ML estimates for known or invented materials.

We ran an ML model of a learned potential on non-crystalline Si0.38Sr0.32Mg0.3O1.38 and found that its density is 3.4 g cm⁻³.

When the interface of PbTiO3 with SrSnxTi1−xO3 (x = 0.5) grown on K0.5Ag0.5TaO3(001) is calculated with an ML model of a dielectric-dependent hybrid with spin–orbit coupling (remark: this method failed a lab check), the barrier height for holes going from PbTiO3 to SrSn0.5Ti0.5O3 is 1.4 eV.

When GaAs/In0.75Al0.25As0.0625P0.9375 on In0.25Ga0.75As(001) is calculated with ML-HSE06 with spin–orbit coupling (remark: this method failed a lab check), the barrier height for holes going from GaAs to In0.75Al0.25As0.0625P0.9375 is 0.6 eV.

When GaAs/In0.9375Ga0.0625P on InP(001) is calculated with ML-HSE06 with spin–orbit coupling (remark: this method failed a lab check), the barrier height for holes going from GaAs to In0.9375Ga0.0625P is 0.6 eV.